Machine-learning estimates, not calculations

* silver zinc tin sulfide (001) [I-42m] covered by HfIr3(100) [Pm-3m]: ML-r2SCAN+rVV10 (remark: this method failed a lab check: work of separation) work of separation W_sep 2.58 J/m²
* scandium monosulfide (100) [Fm-3m] covered by ZrRu(100) [Pm-3m]: ML-r2SCAN+rVV10 work of separation W_sep 2.7 J/m²
* Ta3AlC2(0001) [P6_3/mmc] covered by hafnium diboride (0001) [P6/mmm]: ML-r2SCAN+rVV10 work of separation W_sep 7.79 J/m²
* Pbcn V2C(010) on R-3 ZnTiO3(0001): ML-r2SCAN+rVV10 (remark: this method failed a lab check: work of separation) work of separation W_sep 2.32 J/m²
* Pmmn TaNi3(010) on Fd-3m YPt2(111): ML-r2SCAN+rVV10 work of separation W_sep 4.17 J/m²
* lead titanate (100) [Pm-3m] covered by tantalum(110) [Im-3m]: ML-r2SCAN+rVV10 (remark: this method failed a lab check: work of separation) work of separation W_sep 3.25 J/m²
* Cu3Sn(100) [Pmmn] covered by IrGe(011) [Pnma]: ML-r2SCAN+rVV10 work of separation W_sep 2.36 J/m²
* I41/amd MoB(001) on I-42m V3S(100): ML-r2SCAN+rVV10 work of separation W_sep 3.75 J/m²
* F-43m BeTe(110) on F-43m LiAlSi(100): ML-r2SCAN+rVV10 work of separation W_sep 0.91 J/m²
* barium(110)/ruthenium diboride (210): ML-r2SCAN+rVV10 (remark: this method has passed no lab check, and failed one on pairs that react) work of separation W_sep 2.15 J/m²
* Im-3m Cs(100) on P4/mmm CuAu(101): ML-r2SCAN+rVV10 work of separation W_sep 0.87 J/m²
* lanthanum oxide (0001) [P-3m1] covered by tungsten(111) [Pm-3n]: ML-r2SCAN+rVV10 (remark: this method failed a lab check: work of separation) work of separation W_sep 2.84 J/m²